a-Mg₂Ta₂O₇–SiGe interface; ML-r2SCAN with hybrid band edges (remark: a learned potential made the glass; this method failed a lab check); CBO (Mg₂Ta₂O₇ − SiGe): 1.69 eV
a-GeO₂–InGaAs₂ interface; ML-r2SCAN with hybrid band edges, after melting in r2SCAN (remark: this method failed a lab check); CBO (GeO₂ − InGaAs₂): 1.73 eV
a-Zn₀.₈Hf₀.₂O₁.₂–4H-SiC interface; ML-r2SCAN with hybrid band edges (remark: a learned potential made the glass; this method failed a lab check); CBO (Zn₀.₈Hf₀.₂O₁.₂ − 4H-SiC): -1.24 eV
a-CoO₁.₂₉Zr₀.₁₄–Ga₂AsP interface; ML-r2SCAN with hybrid band edges (remark: a learned potential made the glass; this method failed a lab check); CBO (Co₁O₁.₂₉Zr₀.₁₄ − Ga₂AsP): 0.79 eV
a-Ca₀.₅Ta₀.₅O₁.₅N₀.₁₇–GaN interface; ML-r2SCAN with hybrid band edges (remark: a learned potential made the glass; this method failed a lab check); CBO (Ca₀.₅Ta₀.₅O₁.₅N₀.₁₇ − GaN): 1.63 eV
a-TaO₁.₅₂N₀.₆₅–4H-SiC interface; ML-r2SCAN with hybrid band edges (remark: a learned potential made the glass; this method failed a lab check); CBO (Ta₁O₁.₅₂N₀.₆₅ − 4H-SiC): -0.26 eV
amorphous Ga0.6Be0.4O0.79P0.34 on GaN; ML-r2SCAN with hybrid band edges (remark: a learned potential made the glass; this method failed a lab check); CBO (Ga₀.₆Be₀.₄O₀.₇₉P₀.₃₄ − GaN): 1.25 eV
amorphous Ge2Tm2O7 on GaN; ML-r2SCAN with hybrid band edges (remark: a learned potential made the glass; this method failed a lab check; 4f levels left out); CBO (Ge₂Tm₂O₇ − GaN): 1.34 eV
a-LaTaO₄–SiGe₃ interface; ML-r2SCAN with hybrid band edges (remark: a learned potential made the glass; this method failed a lab check); CBO (LaTaO₄ − SiGe₃): 2.18 eV
amorphous Al2S3 on SiGe; ML-r2SCAN with hybrid band edges (remark: a learned potential made the glass; this method failed a lab check); CBO (Al₂S₃ − SiGe): 1.70 eV
a-Sc₀.₉Ti₀.₁O₁.₅₅–SiGe interface; ML-r2SCAN with hybrid band edges (remark: a learned potential made the glass; this method failed a lab check); CBO (Sc₀.₉Ti₀.₁O₁.₅₅ − SiGe): 1.74 eV
a-Ca₀.₇In₀.₃O₁.₁₅–4H-SiC interface; ML-r2SCAN with hybrid band edges (remark: a learned potential made the glass; this method failed a lab check); CBO (Ca₀.₇In₀.₃O₁.₁₅ − 4H-SiC): -1.43 eV